Values estimated by a neural network for known or invented materials (not calculations):

When trigonal SrMg2N2(10-11) covered by cubic CoCr2O4(111) is calculated with ML-r2SCAN+rVV10 (remark: this method failed a lab check), the work of separation per unit area is 1.69 J/m2.
We ran ML-r2SCAN+rVV10 on orthorhombic PdF4(010) covered by tetragonal MoSi2(001) (remark: this method failed a lab check) and found that its work of separation per unit area is 4.97 J/m2.
When Pm-3m LuPd(110) on R-3c RhF3(01-12) is calculated with ML-r2SCAN+rVV10 (remark: this method failed a lab check), the work of separation per unit area is 4.03 J/m2.
When Pnma Ni2Si(001) on Pnma GeS(100) is calculated with ML-r2SCAN+rVV10 (remark: this method failed a lab check), the work of separation per unit area is 1.47 J/m2.
When foordite SnNb2O6(100) covered by trigonal Si3N4(10-10) is calculated with ML-r2SCAN+rVV10 (remark: this method failed a lab check), the work of separation per unit area is 1.68 J/m2.
We ran ML-r2SCAN+rVV10 on cubic GeTe(100) covered by orthorhombic ZrGe2(001) (remark: this method failed a lab check) and found that its work of separation per unit area is 1.04 J/m2.
When cubic CoAl2O4(110) covered by hexagonal TaSi2(10-10) is calculated with ML-r2SCAN+rVV10 (remark: this method failed a lab check), the work of separation per unit area is 2.10 J/m2.
We ran ML-r2SCAN+rVV10 on Pm-3m NiAl(110) on Pnma ScAlO3(100) (remark: this method failed a lab check) and found that its work of separation per unit area is 1.35 J/m2.
When orthorhombic IrSi(011) covered by WC-type MoP(10-10) is calculated with ML-r2SCAN+rVV10 (remark: this method failed a lab check), the work of separation per unit area is 2.44 J/m2.
We ran ML-r2SCAN+rVV10 on hexagonal SrAgP(0001) covered by ε-GaSe(0001), lattice match 2 (remark: this method failed a lab check) and found that its work of separation per unit area is 0.53 J/m2.
When monoclinic Ti8Se3(20-1) covered by orthorhombic YGe(001) is calculated with ML-r2SCAN+rVV10 (remark: this method failed a lab check), the work of separation per unit area is 2.42 J/m2.
We ran ML-r2SCAN+rVV10 on tetragonal CuGaTe2(103) covered by orthorhombic TiSi(110), lattice match 3 (remark: this method failed a lab check) and found that its work of separation per unit area is 1.44 J/m2.